Machine-learning estimates, not calculations

1. YZn (100)/Sb (01-15) interface: ML-estimated r2SCAN+rVV10 work per unit area to separate the interface into two free surfaces 2.3 J/m^2
2. P63/mmc ScTe(10-13) on P4/mmm FePt(100): ML-estimated r2SCAN+rVV10 work per unit area to separate the interface into two free surfaces 3.2 J/m^2
3. Hf-terminated SrHfO3 (010)–CuPd (110) interface: ML-estimated r2SCAN+rVV10 (remark: this method failed a lab check: a work of adhesion's change between two substrates) reversible work per unit area to separate the interface into two free surfaces 1.4 J/m^2
4. Fe(110) on TiO2-ended SrTiO3(001) (cubic perovskite structure): ML-estimated r2SCAN+rVV10 (remark: this method failed a lab check: a work of adhesion's change between two substrates) reversible work per unit area to separate the interface into two free surfaces 1.9 J/m^2
5. GaN (11−20)–Ir (001) interface: ML-estimated r2SCAN+rVV10 (remark: this method failed its lab check) reversible work per unit area to separate the interface into two free surfaces 2.8 J/m^2
6. NbIr3 (110)/HoRh (110) interface: ML-estimated r2SCAN+rVV10 work per unit area to separate the interface into two free surfaces 4.3 J/m^2
7. Pnma PdGe(011) on Fm-3m Rh(111): ML-estimated r2SCAN+rVV10 work per unit area to separate the interface into two free surfaces 3.2 J/m^2
8. cubic La (110)/ScB12 (110) interface: ML-estimated r2SCAN+rVV10 work per unit area to separate the interface into two free surfaces 4 J/m^2
9. Nb2B3 (010)/BaS3 (001) interface: ML-estimated r2SCAN+rVV10 (remark: this method failed a lab check: work of separation) work per unit area to separate the interface into two free surfaces 2.9 J/m^2
10. TiGa3 (001)/Ba3TiS5 (001) interface: ML-estimated r2SCAN+rVV10 (remark: this method failed a lab check: work of separation) work per unit area to separate the interface into two free surfaces 1 J/m^2
11. ScRh3 (111)/KCuO2 (110) interface: ML-estimated r2SCAN+rVV10 (remark: this method failed a lab check: work of separation) work per unit area to separate the interface into two free surfaces 2 J/m^2
12. Pm-3m LuPd(110) on I4/m Nb5Se4(100): ML-estimated r2SCAN+rVV10 work per unit area to separate the interface into two free surfaces 1.2 J/m^2
13. Fm-3m CoSi2(111) on Cmce Ga(100): ML-estimated r2SCAN+rVV10 work per unit area to separate the interface into two free surfaces 1.8 J/m^2
14. AgBr (110)/CdSiAs2 (101) interface: ML-estimated r2SCAN+rVV10 work per unit area to separate the interface into two free surfaces 0.7 J/m^2
15. Sb2Se3 (100)/TiO2 (112) (I4_1/amd) interface: ML-estimated r2SCAN+rVV10 work per unit area to separate the interface into two free surfaces 0.3 J/m^2
16. Rb2CaH4 (001)/Na3As (0001) interface: ML-estimated r2SCAN+rVV10 work per unit area to separate the interface into two free surfaces 0.4 J/m^2
17. P21/m ZrTe3(001) on I4/mmm HfH2(112): ML-estimated r2SCAN+rVV10 work per unit area to separate the interface into two free surfaces 1.4 J/m^2
18. NbP (103)/TaSi2 (10-10) interface: ML-estimated r2SCAN+rVV10 work per unit area to separate the interface into two free surfaces 2.8 J/m^2
19. I41md TaP(001) on P4/nmm BaHCl(001): ML-estimated r2SCAN+rVV10 (remark: this method failed a lab check: work of separation) work per unit area to separate the interface into two free surfaces 1.1 J/m^2
20. ReO3 (110)–Pb (001) interface: ML-estimated r2SCAN+rVV10 (remark: this method has passed no lab check, and failed one on pairs that react) reversible work per unit area to separate the interface into two free surfaces 0.5 J/m^2
21. Ru2B3 (10-11)/NbAu2 (10-11) interface: ML-estimated r2SCAN+rVV10 work per unit area to separate the interface into two free surfaces 3.7 J/m^2
22. NdGa2 (0001)/Nb (110) interface: ML-estimated r2SCAN+rVV10 work per unit area to separate the interface into two free surfaces 3.3 J/m^2
23. HfC (100)/Pt (100) interface: ML-estimated r2SCAN+rVV10 work per unit area to separate the interface into two free surfaces 4.1 J/m^2
24. TiW (110) [bcc (110)]/Ho (0001) interface: ML-estimated r2SCAN+rVV10 work per unit area to separate the interface into two free surfaces 3.3 J/m^2
25. CuZn(110) on Ta3N5(110) (pseudobrookite structure): ML-estimated r2SCAN+rVV10 (remark: this method failed its lab check) reversible work per unit area to separate the interface into two free surfaces 1.2 J/m^2
26. MgAg (110)/Si2N2O (100) interface: ML-estimated r2SCAN+rVV10 (remark: this method failed a lab check: work of separation) work per unit area to separate the interface into two free surfaces 2.7 J/m^2
27. Pd(001) on Ti-ended Ti2AlN(0001) (211 MAX structure): ML-estimated r2SCAN+rVV10 (remark: this method has passed no lab check, and failed one on pairs that react) reversible work per unit area to separate the interface into two free surfaces 5.7 J/m^2
28. WSi2 (001)/CuNbO3 (110) interface: ML-estimated r2SCAN+rVV10 (remark: this method failed a lab check: work of separation) work per unit area to separate the interface into two free surfaces 2 J/m^2
29. BiOCl (001)–Rh (111) interface: ML-estimated r2SCAN+rVV10 (remark: this method failed a lab check: a work of adhesion's change between two substrates) reversible work per unit area to separate the interface into two free surfaces 0.6 J/m^2
30. Pm-3m TbMg(100) on Fm-3m CaO(100): ML-estimated r2SCAN+rVV10 (remark: this method failed a lab check: work of separation) work per unit area to separate the interface into two free surfaces 1.1 J/m^2
31. NbN (001)–Pb (001) interface: ML-estimated r2SCAN+rVV10 (remark: this method has passed no lab check, and failed one on pairs that react) reversible work per unit area to separate the interface into two free surfaces 1 J/m^2
32. Ta2Si (211)/c-BN (100) interface: ML-estimated r2SCAN+rVV10 (remark: this method failed a lab check: work of separation) work per unit area to separate the interface into two free surfaces 3.2 J/m^2